Properties predicted by machine learning for known or invented materials (not first-principles results)

With ML-r2SCAN+rVV10, we obtain for monolayer WSi2N4 on Ag(110) a W_ad (unrelaxed) of 0.4 J m-2.
With ML-r2SCAN+rVV10, we obtain for a Bi(01-12) contact to monolayer phosphorene a W_ad (unrelaxed) of 0.4 J m-2.
With ML-r2SCAN+rVV10, we obtain for a Bi(01-12) contact to monolayer MoTe2 a W_ad (unrelaxed) of 0.4 J m-2.
Calculations on a ZrTe2 contact to monolayer WSi2N4 with ML-r2SCAN+rVV10 yield a W_ad (unrelaxed) of 0.3 J m-2.
Calculations on monolayer MoS2 on RuAl(110) with ML-r2SCAN+rVV10 yield a W_ad (unrelaxed) of 1.6 J m-2.
Calculations on a ZrSiTe contact to monolayer MoSSe (S side down) with ML-r2SCAN+rVV10 yield a W_ad (unrelaxed) of 0.3 J m-2.
With ML-r2SCAN+rVV10, we obtain for monolayer GaTe on NiSi2(111) a W_ad (unrelaxed) of 0.3 J m-2.
Calculations on monolayer WSi2N4 on Ru(0001) with ML-r2SCAN+rVV10 yield a W_ad (unrelaxed) of 0.5 J m-2.
With ML-r2SCAN+rVV10, we obtain for an Ir(110) contact to monolayer h-BN a W_ad (unrelaxed) of 1.0 J m-2.
With ML-r2SCAN+rVV10, we obtain for a Sn(101) contact to monolayer Bi2Te3 a W_ad (unrelaxed) of 0.4 J m-2.
With ML-r2SCAN+rVV10, we obtain for monolayer SnS on CoSi2(111) a W_ad (unrelaxed) of 0.8 J m-2.
Calculations on an Au(100) contact to monolayer ZrSe3 with ML-r2SCAN+rVV10 yield a W_ad (unrelaxed) of 1.0 J m-2.
With ML-r2SCAN+rVV10, we obtain for a NiSi2(110) contact to monolayer HfSe2 a W_ad (unrelaxed) of 0.4 J m-2.
With ML-r2SCAN+rVV10, we obtain for a TaS2 contact to monolayer WSi2N4 a W_ad (unrelaxed) of 0.3 J m-2.
With ML-r2SCAN+rVV10, we obtain for an As(0001) contact to monolayer GaS a W_ad (unrelaxed) of 0.2 J m-2.
Calculations on a HfN(100) contact to monolayer BiOBr with ML-r2SCAN+rVV10 yield a W_ad (unrelaxed) of 1.0 J m-2.